crystal; symmetry; theory; predicted VBM–CBM gap [eV]
huebnerite manganese(II) tungstate; -; ML-TASK; 2.23
Pt₂GaS₅F; C2/m; ML-r2SCAN+rVV10; 1.09
HfZr₂Ni₂Cu₂As₄; Pm; ML-r²SCAN; 0.00
CsTlRhF6; P312; ML-r²SCAN; 0.24